Rough figures, taken from calculations and perturbed at random.

Within the approximate r2SCAN+rVV10 with HSE06 band edges approximation, the valence band offset (CdSe relative to Ga2O3) for P63mc CdSe(0001)A on R-3c Ga2O3(0001) takes the value 1.91 eV.
Our approximate r2SCAN+rVV10 with HSE06 band edges estimate of the conduction band offset (PtSe2 relative to WTeS) for a platinum diselenide/WTeS heterobilayer is 0.19 eV.
Property: p-type Schottky barrier; system: Gd3Si5 on 4H-SiC(0001) (remark: this method failed its lab check; 4f levels left out); approximate r2SCAN with HSE06 band edges value: about 3.0 eV.
Result for indium substituted for germanium or silicon at the interface of Si0.75Ge0.25 grown on Si(001) (at a coverage of 1.69 × 10¹⁴ atoms cm⁻²) (remark: the alloy is an ordered stand-in), approximate HSE level, dopant segregation energy (interface minus Si bulk): -0.21 eV.
For a system consisting of sulfur substituted for arsenic or phosphorus at the interface between In0.5Al0.5As and the InP(001) substrate (at a coverage of 1.43 × 10¹⁴ atoms cm⁻²), the approximate r²SCAN ΔE_seg (InP bulk → interface) is about 0.05 eV.
The approximate HSE number for the binding energy (isolated defects minus complex) for Fermi energy at the valence band edge of a pair made of a Ga monovacancy and a C dopant on a Ga site in wurtzite gallium nitride is about 0.79 eV.
[approximate r²SCAN] The binding energy (isolated defects minus complex) for (P(Si)-V(Hf))²⁺ formed from P(Si)⁺ + V(Hf)⁺ for a pair made of a Hf monovacancy and a P dopant on a Si site in hafnon (hafnium silicate) (remark: the host may rearrange around P_Si–v_Hf(+2); P_Si–v_Hf can rearrange into a lower defect; the host may rearrange around v_Hf(+1)) is about 0.16 eV.
Approximate r2SCAN+rVV10 puts the work of separation for antimony(0001) on top of yttrium disilicate (111) (thortveitite structure) (remark: this method failed a lab check: a work of adhesion's change between two substrates) at 0.21 J/m2.
For the p-type Schottky barrier for the PtCoO2–indium phosphide (100) interface (remark: this method failed its lab check), the approximate r2SCAN with HSE06 band edges value is about 0.8 eV.
For a vacancy of O next to a vacancy of O in β-Ga2O3 (C2/m), the binding energy (isolated defects minus complex) for (V(O)-V(O))⁰ formed from V(O)⁰ + V(O)⁰ expected from approximate PBE0 is about 0.0 eV.
Applied to Mg on Al's site next to N on O's site in alpha-Al2O3 (R-3c) (remark: Mg_Al–N_O(+4) can rearrange into a lower defect; Mg_Al–N_O(+4) may not be converged), approximate PBE0 gives the transition level ε(4+/3+) measured from the VBM as 0.60 eV.
With the approximate r2SCAN (Ansatz, relaxing) functional, the mean segregation energy ΔE_seg per point defect for the Σ5(310) grain boundary of Cu doped interstitially with C at site 1 works out to about -0.77 eV.
Note that the approximate HSE binding energy (isolated defects minus complex) for neutral defects for a pair made of a Se dopant on an As site and a Se dopant on an As site in zinc-blende gallium arsenide (F-43m) is 0.05 eV.
Turning to I41md NbAs(001) on I222 Ag2BaSnSe4(001) (remark: this method failed a lab check: a barrier's change between two metals on one substrate), the approximate r2SCAN+rVV10 with HSE06 band edges p-type Schottky barrier amounts to 0.54 eV.
With exchange and correlation described by approximate r2SCAN+rVV10 with HSE06 band edges, the conduction band offset (PbTe relative to CaO) for Fm-3m PbTe(100) on Fm-3m CaO(100) is -3.38 eV.
